Machine-learning estimates, not calculations

{"compound": "YZn (110) on palladium monotelluride (0001)", "method": "surrogate r²SCAN+rVV10", "work of interfacial separation [J/m2]": 2.87}
{"compound": "nickel tungstate (120) on magnesium niobate (100)", "method": "surrogate r²SCAN+rVV10", "work of interfacial separation [J/m2]": 1.57}
{"compound": "Hf5Si3 (10-11) on RbSmO2 (0001)", "method": "surrogate r²SCAN+rVV10", "remark": "this method failed a lab check: work of separation", "work of interfacial separation [J/m2]": 0.45}
{"compound": "manganese titanate (0001) on cubic carbon (111)", "method": "surrogate r²SCAN+rVV10", "work of interfacial separation [J/m2]": 1.35}
{"compound": "trinickel diselenide (10-11) on KSnAs (10-10)", "method": "surrogate r²SCAN+rVV10", "remark": "this method failed a lab check: work of separation", "work of interfacial separation [J/m2]": 0.69}
{"compound": "LuRh2 (100) on Ru5Si3 (010)", "method": "surrogate r²SCAN+rVV10", "work of interfacial separation [J/m2]": 4.44}
{"compound": "hafnium carbide (100) on CaMg2Bi2 (10-11)", "method": "surrogate r²SCAN+rVV10", "remark": "this method failed a lab check: work of separation", "work of interfacial separation [J/m2]": 0.76}
{"compound": "I4/mmm Pt2Si(101) on P63/mmc Be(10-11)", "method": "surrogate r²SCAN+rVV10", "work of interfacial separation [J/m2]": 3.34}
{"compound": "PdHg (101) on scandium trialuminide (100)", "method": "surrogate r²SCAN+rVV10", "work of interfacial separation [J/m2]": 2.91}
{"compound": "hafnium digermanide (010) on magnesium fluoride (100)", "method": "surrogate r²SCAN+rVV10", "remark": "this method failed a lab check: work of separation", "work of interfacial separation [J/m2]": 0.79}
{"compound": "yttrium (0001) on top of La-terminated lanthanum oxyorthosilicate (010)", "method": "surrogate r²SCAN+rVV10", "remark": "this method failed a lab check: a work of adhesion's change between two substrates", "work of separation (WoS) [J/m2]": 1.44}
{"compound": "ruthenium aluminide (100) on AlTi4N3 (0001)", "method": "surrogate r²SCAN+rVV10", "work of interfacial separation [J/m2]": 6.07}
{"compound": "P63/mmc CuS(0001) on Fm-3m NdSb(100)", "method": "surrogate r²SCAN+rVV10", "work of interfacial separation [J/m2]": 1.46}
{"compound": "actinium (100) on monoclinic HZO (001) [ferroelectric hafnia (100)]", "method": "surrogate r²SCAN+rVV10", "remark": "this method failed a lab check: work of separation", "work of interfacial separation [J/m2]": 1.66}
{"compound": "titanium hydride (101) on zinc hexafluorostannate (01-12)", "method": "surrogate r²SCAN+rVV10", "remark": "this method failed a lab check: work of separation", "work of interfacial separation [J/m2]": 0.84}
{"compound": "iridium oxide (101) on CaCd2Sb2 (0001)", "method": "surrogate r²SCAN+rVV10", "remark": "this method failed a lab check: work of separation", "work of interfacial separation [J/m2]": 1.17}